Machine-learning estimates, not calculations

ML-predicted r2SCAN+rVV10 gives KF(100) covered by VIr3(110) (remark: this method failed a lab check: work of separation) an ideal work of separation of 0.82 J/m2.

ML-predicted r2SCAN+rVV10 gives Na2PtO2(001) covered by LaTe(100) (remark: this method failed a lab check: work of separation) an ideal work of separation of 1.21 J/m2.

ML-predicted r2SCAN+rVV10 gives F-43m SiC(110) on P-3m1 PtS2(0001) an ideal work of separation of 0.65 J/m2.

ML-predicted r2SCAN+rVV10 predicts that MoP(0001) covered by NiS(11-20) has an ideal work of separation of 3.77 J/m2.